Machine-learning estimates, not calculations

Task: estimate the ML-predicted r2SCAN+rVV10 result for Pm-3m ThTe(100) on P-4m2 AlInP2(001) [zincblende (100)] (remark: this method failed a lab check: work of separation).
Answer: interfacial work of separation 2.88 J/m²

Task: estimate the ML-predicted r2SCAN+rVV10 result for Fm-3m Li2S(110) on Pnma Sb2S3(100).
Answer: interfacial work of separation 0.38 J/m²

Q: What does ML-predicted r2SCAN+rVV10 give for a film of Pnma IrGe(001) on I4₁/amd Mo₂N(101)?
A: The interfacial work of separation is 4.28 J/m².

Task: estimate the ML-predicted r2SCAN+rVV10 result for a film of P4/mmm MnPt(110) on Fd-3m YIr₂(111).
Answer: interfacial work of separation 3.59 J/m²